Estimates from a network trained on simulations for real and hypothetical materials (not simulated directly).

## V3Au2 (I4/mmm, tetragonal)
ML-r2SCAN results
incompressibility: 145 GPa